ML estimates for known or invented materials

Calculations on CaCu(CO3)F2 (Pbcm) (at 300 K) with ML-r²SCAN yield a phononic part of the thermal conductivity of 2.17 W/mK.

Calculations on MgCu2O2 (I41/amd) (at 300 K) with ML-r²SCAN yield a phononic part of the thermal conductivity of 6.5 W/mK.